| compound | symmetry | theory | R at λ = 633 nm [%] |
|---|---|---|---|
| Ba2Ca2Zn3O5 | P-6m2 | ML-r²SCAN | 27.1 |
| tetragonal Au5CuNi4 | #123 | ML-r²SCAN | 63.5 |
| tetragonal Zn3AgCa2Sb4 | #115 | ML-r2SCAN+rVV10 | 44.1 |
| orthorhombic V9Hf2Ge3N4 | #23 | ML-r²SCAN | 55.6 |
| Y2Cu4AlGe3 | Cm | ML-r²SCAN | 49.4 |
| HfC2 | P63/mmc | ML-r²SCAN | 57.1 |
| tetragonal Al5CrZr | #123 | ML-r²SCAN | 51.6 |
| tetragonal Co4Ag4Pd | #139 | ML-r²SCAN | 68.8 |
| Au2GaSb | P-6m2 | ML-r²SCAN | 73.2 |
| tetragonal Ga3IrY4 | #123 | ML-r²SCAN | 58.2 |
| tetragonal GaY5Sr | #123 | ML-r²SCAN | 54.9 |
| tetragonal Be4Cr2Ti | #139 | ML-r²SCAN | 56.1 |
| rhombohedral Rh2Y3 | #167 | ML-r²SCAN | 52.0 |
| tetragonal ordered Ba0.5CaSr3.5Bi | #139 | ML-r²SCAN | 41.7 |
| UNiGa5 | P4/mmm | ML-r²SCAN | 58.5 |
| hexagonal AuFePr | #189 | ML-r²SCAN | 56.0 |
| hexagonal ScCuMg | #189 | ML-r²SCAN | 65.7 |
| tetragonal CoSr2SbN | #123 | ML-r²SCAN | 38.6 |
| YSc4Pd5 | P4/mmm | ML-r²SCAN | 59.8 |
| Ti2IrAu2 | Cmmm | ML-r²SCAN | 53.4 |
| tetragonal AuSr2Ge | #123 | ML-r²SCAN | 62.0 |
| trigonal Au3Ir2MgGe2 | #156 | ML-r²SCAN | 56.5 |
| orthorhombic CoTi2Zr | #62 | ML-r²SCAN | 56.8 |
| Y2GaIn3 | Pmm2 | ML-r²SCAN | 56.7 |
| rhombohedral Au2Ni7Ca3 | #166 | ML-r²SCAN | 60.9 |
| hexagonal Al6LaAcGe6 | #194 | ML-r²SCAN | 50.5 |
| PdRuSn | C2/m | ML-r²SCAN | 58.4 |
| Pd8AlSi2 | C2/m | ML-r²SCAN | 57.2 |
| Ca3Pd2Cu4 | C2/m | ML-r²SCAN | 53.3 |
| orthorhombic Al2ZnLa | #63 | ML-r²SCAN | 59.4 |
| tetragonal ordered PdGeSe0.5S1.5 | #115 | ML-r²SCAN | 35.2 |
| tetragonal SnIn4Zn3Sr2 | #115 | ML-r²SCAN | 59.6 |